Estimated by a model fitted to DFT

Crystal & Method & Remark & Interfacial work of separation [J/m²] \\
\hline
cubic Cu(100) on a rhombohedral GaF$_{3}$(01$\bar{1}$2) substrate & surrogate r2SCAN+rVV10 & this method failed a lab check: work of separation & 0.62 \\
tetragonal ZnIn$_{2}$Se$_{4}$(100) on a cubic ZnSe(100) substrate & surrogate r2SCAN+rVV10 & - & 0.6 \\
hexagonal Zn(0001) on a cubic LaSb(100) substrate & surrogate r2SCAN+rVV10 & - & 1.05 \\
cubic Ti$_{2}$C(110) on a cubic FeCo(110) substrate & surrogate r2SCAN+rVV10 & - & 3.5 \\